Estimated by a model fitted to DFT

estimated DFT-HSE06 run on ordered Hf₀.₅Zr₀.₅O₂ [Pc, no. 7], Y-Hf pair (YZr–HfO), chemically ordered alloy finished: pair binding energy (> 0 is attractive) for Hf_O (q = +4) + Y_Zr (q = -1) -> (Hf_O–Y_Zr) (q = +3) = 1.01 eV